Estimates for ideal, clean interfaces

[surrogate r2SCAN+rVV10] LaSe(100)/cubic C(111) junction (remark: this method failed a lab check: work of separation): work of separation = 3.34 J/m²